Machine-learning estimates, not calculations

{"formula": "Mg(0001) coating on HfO₂(100) (polar orthorhombic hafnia structure)", "xc": "ML-r²SCAN+rVV10", "remark": "this method failed a lab check: a work of adhesion's change between two substrates", "work of separation [J m-2]": 1}
{"formula": "Pt(001) coating on Si-ended Mo₅Si₃(110) (W5Si3 type)", "xc": "ML-r²SCAN+rVV10", "remark": "this method has passed no lab check, and failed one on pairs that react", "work of separation [J m-2]": 4.4}
{"formula": "rhombohedral TlBiTe₂(0001) covered by trigonal La₂O₃(0001)", "xc": "ML-r²SCAN+rVV10", "work of separation [J m-2]": 0.2}
{"formula": "Fm-3m TaN(100) on P-3m1 MgI2(01-11)", "xc": "ML-r²SCAN+rVV10", "remark": "this method failed a lab check: work of separation", "work of separation [J m-2]": 0.6}
{"formula": "bcc Nb(110) covered by tetragonal Nb₅Ge₃(110)", "xc": "ML-r²SCAN+rVV10", "work of separation [J m-2]": 4}
{"formula": "In(101) coating on Al-ended Ti₂AlC(0001) (211 MAX type)", "xc": "ML-r²SCAN+rVV10", "remark": "this method has passed no lab check, and failed one on pairs that react", "work of separation [J m-2]": 1.4}
{"formula": "tetragonal CoGa₃(111) covered by fcc Cu(111)", "xc": "ML-r²SCAN+rVV10", "work of separation [J m-2]": 2.5}
{"formula": "tetragonal MgF₂(100) covered by orthorhombic FeAl₃Si₂(100)", "xc": "ML-r²SCAN+rVV10", "remark": "this method failed a lab check: work of separation", "work of separation [J m-2]": 0.6}
{"formula": "cubic ScN(100) covered by tetragonal BaHI(001)", "xc": "ML-r²SCAN+rVV10", "work of separation [J m-2]": 0.3}
{"formula": "trigonal CaMg₂N₂(0001) covered by cubic LaS(100)", "xc": "ML-r²SCAN+rVV10", "remark": "this method failed a lab check: work of separation", "work of separation [J m-2]": 0.9}
{"formula": "cubic PbS(110) covered by tetragonal NbP(101)", "xc": "ML-r²SCAN+rVV10", "remark": "this method failed a lab check: work of separation", "work of separation [J m-2]": 1.4}
{"formula": "4H SiC(0001)B covered by trigonal ThCu₂P₂(0001)", "xc": "ML-r²SCAN+rVV10", "work of separation [J m-2]": 1.8}